{"formula": "AsO5SbSn", "sg": "P6_3", "xc": "ML-r2SCAN", "formation enthalpy [eV per atom]": -1.41}
{"formula": "S77Si23 glass", "xc": "an ML model of a learned potential", "volumetric mass density [g/cm3]": 1.79}